Machine-learning estimates for possibly hypothetical materials (not simulated directly):

We ran ML-r²SCAN+rVV10 with HSE06 band edges on monolayer BiOBr on TaS2 (remark: this method failed a lab check) and found that its n-type Schottky barrier height is 1.23 eV.
When BiOI monolayer/TiS$_{2}$ is calculated with ML-r²SCAN+rVV10 with HSE06 band edges (remark: this method failed a lab check), the n-type Schottky barrier height is 1.06 eV.
We ran ML-r²SCAN+rVV10 with HSE06 band edges on monolayer TiS3 on AuAl2(111) (remark: this method failed a lab check) and found that its n-type Schottky barrier height is 0.13 eV.
We ran ML-r²SCAN+rVV10 with HSE06 band edges on WS$_{2}$ monolayer/IrTe$_{2}$ (remark: this method failed a lab check) and found that its n-type Schottky barrier height is 1.10 eV.
When InSe monolayer/NbN(100) is calculated with ML-r²SCAN+rVV10 with HSE06 band edges (remark: this method failed a lab check), the n-type Schottky barrier height is 0.27 eV.
When SnSe$_{2}$ monolayer/PtTe is calculated with ML-r²SCAN+rVV10 with HSE06 band edges (remark: this method failed a lab check), the n-type Schottky barrier height is 0.17 eV.
We ran ML-r²SCAN+rVV10 with HSE06 band edges on WSi$_{2}$N$_{4}$ monolayer/NbS$_{2}$ (remark: this method failed a lab check) and found that its n-type Schottky barrier height is 2.39 eV.
We ran ML-r²SCAN+rVV10 with HSE06 band edges on SnSe$_{2}$ monolayer/Co(10$\bar{1}$0) (remark: this method failed a lab check) and found that its n-type Schottky barrier height is 0.33 eV.